# Predictions of a model fitted to DFT for materials that may not exist (not calculations)

At the ML-r2SCAN+U level, GaCrWO6 (P42nm) shows an E(next same-spin CB) − E(lowest CB) of 0.1 eV.
At the ML-r²SCAN level, Zr₂Fe₃Cu₂NiPd₄ (#115) shows a reflectance trough wavelength of 530 nm.
At the ML-r²SCAN level, Zr₁₄Ti₂Zn₇C₈ (#194) shows a Pugh's ratio B/G of 1.9.
According to ML-r2SCAN+rVV10 shifted to the HSE06 gap, SnGeClF₃ (#198) has a n(589 nm) of 1.9.
According to ML-r²SCAN, NbInTe3 (P-1) has an equivalent Debye temperature for the first phonon frequency moment of 213 K.
At the ML-r²SCAN level, IrAl₁₄ (#12) shows a free-carrier plasma energy without interband screening of 5.8 eV.
According to ML-HSE, K₃OI (#194) has a birefringence Δn of 0.02.
At the ML-r²SCAN level, Rb2MoO4 (Pnma) shows a birefringence Δn of 0.01.
At the ML-r²SCAN level, Fe₄Ni₃Ir (#139) shows an ε_2 at 633 nm of 30.
According to ML-r²SCAN, Zr₂WRu₅B₂ (#127) has an atomic volume of 14 Å^3/atom.
According to ML-r2SCAN shifted to the HSE06 gap, Cs₂Pb(MoO₃)₂ (#166) has a direct optical absorption onset E_onset at 1 μm⁻¹ of 3.0 eV.
According to ML-r2SCAN+rVV10, Sn₄SbSe₅ (#87) has a reflectance trough wavelength of 486 nm.